Output of a DFT surrogate for possibly hypothetical materials

Compound & Symmetry & Functional & Elastic constant C12 [GPa] \\
\hline
Y3ScGa4Fe12Ge8 & No. 12 & ML-r²SCAN & 75 \\
Mg3Au4In & No. 123 & ML-r²SCAN & 64 \\
SrCaCu2Mo2Se8 & Imma & ML-r²SCAN & 35 \\
Cd2Ru3O8 & No. 12 & ML-r²SCAN+U & 97 \\
HfTiFeAu & No. 99 & ML-r²SCAN & 99 \\
K2RbTa7TiO21 & No. 198 & ML-r²SCAN & 116 \\
Ba3CaIn12Ag & No. 6 & ML-r²SCAN & 28 \\
Th3Ti3Al4Zn2Ni & No. 216 & ML-r²SCAN & 66 \\
CaLa2PdIn3Cu2 & No. 38 & ML-r²SCAN & 55 \\
Ca4PtIr5 & No. 123 & ML-r²SCAN & 91 \\
Li14Y3Hf3Te2S12 & Cmmm & ML-r²SCAN+rVV10 & 25 \\
TlAlSe2 & No. 140 & ML-r²SCAN+rVV10 & 21 \\
SrPdBZn & P4/nmm & ML-r²SCAN & 49 \\
Cs2TlMgBr6 & No. 225 & ML-r²SCAN+rVV10 & 18 \\
FeAc2 & No. 191 & ML-r²SCAN & 26 \\
MgTl2O4 & No. 63 & ML-r²SCAN & 97 \\
BaNiAg & C2/m & ML-r²SCAN & 28 \\
TlSbF4 & No. 14 & ML-r²SCAN+U & 18 \\
LaY2In4 & No. 71 & ML-r²SCAN & 47 \\
LiIn(IO3)4 & No. 2 & ML-r²SCAN+rVV10 & 26 \\
V4W4Mo3 & No. 12 & ML-r²SCAN & 186 \\
BaCaMgP2 & No. 156 & ML-r²SCAN & 32 \\
LuFeSbO6 & No. 15 & ML-r²SCAN+U & 135 \\
YTi4Ni3P13 & Cmcm & ML-r²SCAN & 73 \\